Estimated by a model fitted to DFT

formula & method & remark & work of separation per unit area [J m-2] \\
\hline
cubic iridium(111)/rhombohedral magnesium cyanamide (11-20) junction & ML-predicted r²SCAN+rVV10 & this method failed a lab check: work of separation & 1.21 \\
monoclinic Cu₂SiS₃(010)/tin selenide (111) [Cmcm] junction & ML-predicted r²SCAN+rVV10 & - & 0.39 \\
cubic trivanadium silicide (100)/cubic ScAuSn(110) junction & ML-predicted r²SCAN+rVV10 & this method failed a lab check: work of separation & 2.86 \\
tetragonal Nb₅Se₄(110)/CrB-type tantalum monoboride (010) junction & ML-predicted r²SCAN+rVV10 & - & 3.06 \\
monoclinic Pt₃Si(10-1)/tetragonal Zr₅Te₄(100) junction & ML-predicted r²SCAN+rVV10 & - & 1.71 \\
orthorhombic Ba₃P₄(010)/orthorhombic potassium trisulfide (110) junction & ML-predicted r²SCAN+rVV10 & - & 0.62 \\
monoclinic Nb₂Se₃(10-1)/hafnium oxide (001) [Pbca] junction & ML-predicted r²SCAN+rVV10 & this method failed a lab check: work of separation & 0.45 \\
P6222 NbGe2(0001) on C2/c Nb2O5(100) & ML-predicted r²SCAN+rVV10 & this method failed a lab check: work of separation & 1.37 \\